fwiw the ML-estimated band gap energy of copper potassium oxide (Cu$_{2}$K$_{2}$O$_{3}$) is 1.16 eV
Table 1. Selected properties of NaInSiS$_{4}$. ML-estimated bandgap: 2.54 eV
Here we consider rubidium cesium iodide (Rb$_{0.3}$Cs$_{0.7}$I) (Pm-3m), which has an ML-estimated band-gap energy of 5.3 eV.
The room-temperature ML-estimated band gap of potassium ytterbium mercury sulfide (KYbHgS$_{3}$) is 2.5 eV.
Here we consider As0.9BiO4P0.1, which has an ML-estimated band gap energy of 3.3 eV.
If I recall correctly, KSiSmSe$_{4}$ has an ML-estimated E_g of 2.79 eV.
Typical value at room temperature, ML-estimated band gap of gallium copper sulfide (Ga$_{1.93}$Cu$_{0.07}$S$_{2.95}$): 2.8 eV
The accepted ML-estimated forbidden gap of Li$_{2}$InBiSb$_{2}$S$_{7}$ is 1.89 eV.
SbIrAs    ML-estimated band gap    0.85 electron volts
material=Rb$_{2}$Tl$_{6}$Si$_{3}$Hg$_{3}$Se$_{13}$, property=ML-estimated band gap, value=1.56 eV
Take the ML-estimated band gap of Mo$_{0.69}$W$_{0.31}$S$_{1.9}$Se$_{0.1}$ [P-6m2] to be 2.10 eV.
The ML-estimated band gap associated with CdPO4 is 4.87 eV.
Example 2.3. lanthanum cobalt bismuth oxide (LaCo$_{2}$BiO$_{6}$) has an ML-estimated bandgap of 0.80 eV.
Panel (b): sodium palladium silicide (Na$_{2}$PdSi$_{3}$), room-temperature ML-estimated band gap 1.01 eV.
"La$_{2}$S$_{4.7}$Te$_{0.3}$Zr","ML-estimated band gap","1.81 eV"
Answer: the room-temperature ML-estimated band gap of calcium sodium telluride (Ca$_{0.97}$Na$_{0.03}$Te) is 4.33 eV.